Properties predicted by machine learning for materials that may not exist (not calculations)

Sr3MoO6 (C2/m) by ML-r2SCAN, quasi-harmonic to first order → average linear CTE at 300 K (r2SCAN) 9.3 ppm/K
PbGeO<sub>3</sub>/YAlO<sub>3</sub> heterostructure on a (001) LSAT substrate by an ML model of a dielectric-dependent hybrid+SOC (remark: this method failed a lab check) → conduction band offset ΔE<sub>c</sub> (positive if lower in PbGeO<sub>3</sub>) 3.95 eV
Ge<sub>0.5625</sub>Si<sub>0.4375</sub>/Ge<sub>0.96875</sub>Si<sub>0.03125</sub> heterostructure on a (001) Si<sub>0.6875</sub>Ge<sub>0.3125</sub> substrate by ML-HSE06+SOC (remark: this method failed a lab check) → conduction band offset ΔE<sub>c</sub> (positive if lower in Si<sub>0.4375</sub>Ge<sub>0.5625</sub>) 0.16 eV
Na<sub>2</sub>SrCdAs<sub>2</sub> (#26) by ML-r2SCAN+rVV10 → effective mass of holes 0.49 m0
BaSc<sub>2</sub>Si<sub>3</sub>O<sub>10</sub> (#11) by ML-r2SCAN+rVV10 → K<sub>0</sub> 118 GPa
non-crystalline ZrO<sub>2</sub>–Al<sub>2</sub>O<sub>3</sub>–TeO<sub>2</sub> (77.3 mol% ZrO<sub>2</sub>, 10.5 mol% Al<sub>2</sub>O<sub>3</sub>, 12.2 mol% TeO<sub>2</sub>) by ML-r2SCAN+rVV10 (remark: a learned potential made the glass) → Young modulus 125 GPa
BiInO<sub>3</sub>/LaSc<sub>0.75</sub>Al<sub>0.25</sub>O<sub>3</sub> heterostructure on a (001) BaZr<sub>0.25</sub>Ti<sub>0.75</sub>O<sub>3</sub> substrate by an ML model of a dielectric-dependent hybrid+SOC (remark: this method failed a lab check) → conduction band offset ΔE<sub>c</sub> (positive if lower in BiInO<sub>3</sub>) 1.94 eV
Li2MoS4 (I-42m), Nb on Mo's site, in the growth that favours it most by ML-r2SCAN+rVV10 with HSE06 band edges (remark: further charges may be stable) → E<sub>form</sub> (E<sub>F</sub> at midgap) 1.11 eV
CaMn–a-SiO<sub>2</sub> interface by ML-r2SCAN meta-GGA (remark: a learned potential made the glass; this method failed a lab check) → EWF 2.99 eV
BeCu deposited on 3C-SiC(110) by ML-r2SCAN meta-GGA → interfacial energy per unit area (γ<sub>int</sub>) 2.24 J m⁻²
KCu<sub>3</sub>Pb<sub>3</sub> (#148), (0001) slab by ML-r2SCAN meta-GGA → surface formation energy 0.27 J m⁻²
1L HfSe<sub>2</sub> on a TaC(100) electrode by ML-r2SCAN+rVV10 → work of adhesion W<sub>adh</sub> for rigid separation 0.92 J m⁻²
Ra<sub>2</sub>Mg<sub>2</sub>OF<sub>7</sub> (#2) by ML-r2SCAN+U → E<sub>form</sub> -3.75 eV atom⁻¹
La<sub>7</sub>Sn<sub>3</sub>C<sub>2</sub> (#65), (100) slab by ML-r2SCAN+rVV10 → surface formation energy 0.83 J m⁻²
Ta<sub>2</sub>Mn<sub>2</sub>In<sub>2</sub>Ge<sub>5</sub> (#6) by ML-r2SCAN meta-GGA → E<sub>form</sub> -0.06 eV atom⁻¹
Al4SiS3 (Pnnm) by ML-r2SCAN meta-GGA → K<sub>0</sub> 48.6 GPa
BaMg<sub>12</sub> (#139), (110) slab by ML-r2SCAN meta-GGA → surface formation energy 0.74 J m⁻²
Be<sub>2</sub>Te<sub>7</sub>Cl<sub>6</sub> (#58), oxygen substitutional on chlorine by ML-r2SCAN+rVV10 with HSE06 band edges (remark: further charges may be stable) → (1+/0) defect level above the top of the valence band 0.28 eV
Zn<sub>2</sub>CoPdF<sub>8</sub> (#1), at 300 K by ML-r2SCAN meta-GGA → lattice thermal conductivity κ<sub>pure</sub> of isotopically pure material 3.3 W m⁻¹ K⁻¹
Hg<sub>2</sub>S<sub>2</sub>O<sub>7</sub> (#37) by ML-r2SCAN meta-GGA (remark: without LO-TO splitting) → maximum zone-center phonon frequency (no LO-TO splitting) 1279 cm⁻¹
WPtAl<sub>2</sub> (#225) by ML-DFT (PBEsol) → K<sub>0</sub> 210 GPa
Al<sub>3</sub>Co<sub>2</sub>Ir<sub>3</sub> (#47) by ML-r2SCAN meta-GGA → plasma frequency ω<sub>p</sub> 4.24 eV
amorphous Ge15S62Se23 by ML-r2SCAN+rVV10 (remark: a learned potential made the glass) → Young modulus 10.9 GPa
Li<sub>8</sub>TlCd<sub>7</sub>Ge<sub>8</sub> (#194) by ML-r2SCAN meta-GGA → modulus of rigidity 26.9 GPa